Predictions of a model fitted to DFT for materials that may not exist:

With ML-r2SCAN+rVV10 with HSE06 band edges, we obtain for the single-layer titanium trisulfide/Ta2Se interface (remark: this method failed a lab check) an electron barrier of 0.23 eV.
With ML-r2SCAN+rVV10 with HSE06 band edges, we obtain for the single-layer bismuth oxyiodide/magnesium (0001) interface (remark: this method failed a lab check) an electron barrier of -0.56 eV.
With ML-r2SCAN+rVV10 with HSE06 band edges, we obtain for the single-layer titanium trisulfide/tantalum (111) interface (remark: this method failed a lab check) an electron barrier of 0.01 eV.
Calculations on the single-layer antimonene/ruthenium (0001) interface with ML-r2SCAN+rVV10 with HSE06 band edges (remark: this method failed a lab check) yield an electron barrier of 0.90 eV.
Calculations on monolayer HfSe2 on Ir(111) with ML-r2SCAN+rVV10 with HSE06 band edges (remark: this method failed a lab check) yield an electron barrier of 0.43 eV.
Calculations on the single-layer bismuth oxychloride/rhenium (0001) interface with ML-r2SCAN+rVV10 with HSE06 band edges (remark: this method failed a lab check) yield an electron barrier of -0.35 eV.
Calculations on the single-layer MoSi2N4/rhodium (100) interface with ML-r2SCAN+rVV10 with HSE06 band edges (remark: this method failed a lab check) yield an electron barrier of 0.40 eV.
Calculations on monolayer GeSe on Ti(10-11) with ML-r2SCAN+rVV10 with HSE06 band edges (remark: this method failed a lab check) yield an electron barrier of 0.98 eV.
Calculations on the single-layer WSSe (Se side down)/gold (111) interface with ML-r2SCAN+rVV10 with HSE06 band edges (remark: this method failed a lab check) yield an electron barrier of 1.15 eV.
With ML-r2SCAN+rVV10 with HSE06 band edges, we obtain for the single-layer molybdenum ditelluride/PtTe interface (remark: this method failed a lab check) an electron barrier of 0.96 eV.
Calculations on monolayer GeS on TiN(110) with ML-r2SCAN+rVV10 with HSE06 band edges (remark: this method failed a lab check) yield an electron barrier of 1.23 eV.
With ML-r2SCAN+rVV10 with HSE06 band edges, we obtain for the single-layer molybdenum diselenide/PdBi2 interface (remark: this method failed a lab check) an electron barrier of 0.39 eV.
Calculations on monolayer MoSSe (Se side down) on Rh(111) with ML-r2SCAN+rVV10 with HSE06 band edges (remark: this method failed a lab check) yield an electron barrier of 1.05 eV.
With ML-r2SCAN+rVV10 with HSE06 band edges, we obtain for monolayer InSe on CoSi2(110) (remark: this method failed a lab check) an electron barrier of 0.51 eV.
Calculations on the single-layer germanium selenide/gold (111) interface with ML-r2SCAN+rVV10 with HSE06 band edges (remark: this method failed a lab check) yield an electron barrier of 1.18 eV.
With ML-r2SCAN+rVV10 with HSE06 band edges, we obtain for the single-layer tin disulfide/gold (100) interface (remark: this method failed a lab check) an electron barrier of 0.18 eV.